CsCeSiS4 (space group No. 62)
functional: ML-r2SCAN+rVV10
enthalpy of formation: -1.70 eV atom⁻¹

C12H12CoN8 (space group No. 146), H and N on each other's sites, charge: 0
functional: ML-r2SCAN+rVV10
close anti-site pair energy: 0.81 eV

GaSb/In0.0625Al0.9375As0.3125Sb0.6875 on InP(001)
functional: ML-HSE06 + spin-orbit coupling
remark: this method failed a lab check
E_v(GaSb) - E_v(In0.0625Al0.9375As0.3125Sb0.6875): 0.67 eV

BP(110) with a Rb2HgO2(110) overlayer
functional: ML-r2SCAN+rVV10 with HSE06 band edges
E_v(Rb2HgO2) - E_v(BP): -0.68 eV

GaAl2P3 (space group No. 111)
functional: ML-HSE06 with spin-orbit coupling where it matters, averaged at 300 K, over all directions
HSE06 mean hole effective mass m_h*: 0.59 m0

RbPaBr6 (space group No. 166)
functional: ML-DFT-HSE06
estimated energy band gap: 3.22 eV

Be2NiMnAl2O8 (space group No. 11)
functional: ML-r2SCAN, quasi-harmonic to first order
α_V/3 at room temperature (r2SCAN): 5.5 ppm/°C

Al0.8125Ga0.1875N/In0.1875Al0.8125N, coherently strained to (10−10)-oriented GaN
functional: ML-HSE06 + spin-orbit coupling
remark: this method failed a lab check
E_c(In0.1875Al0.8125N) - E_c(Al0.8125Ga0.1875N): -0.63 eV

Sc3InSi2Se2 (space group C2/c), (110) surface
functional: ML-DFT-r2SCAN
electron work function: 4.08 eV

MnFe2Rh3S2O16 (space group No. 150)
functional: ML-r2SCAN+U+rVV10
ħω_p: 0.68 eV

BeB2C2 (space group No. 60), neutral Be-site vacancy, Be-rich regime
functional: ML-DFT-r2SCAN
ΔE_f: 2.54 eV

(0 0 1) Sr7PbTi8O24 surface (space group No. 119)
functional: ML-DFT-r2SCAN
surface energy σ: 1.13 J/m^2

HgGa2S4 (space group No. 82)
functional: ML-DFT-HSE06
optical dielectric constant: 5.72

MgBeS2 (space group No. 156), Be-on-S antisite defect, under the most favorable growth conditions for the defect
functional: ML-r2SCAN+rVV10 with HSE06 band edges
remark: further charges may be stable
formation energy with the Fermi level at midgap: 2.68 eV

monolayer PtSe2 on RhTe2
functional: ML-r2SCAN+rVV10 with HSE06 band edges
remark: this method failed a lab check
φ_Bn: 0.83 eV

C2H9Cl2N5 (space group P21/c), (111) surface
functional: ML-r2SCAN+rVV10
E_vac − E_VBM: 6.53 eV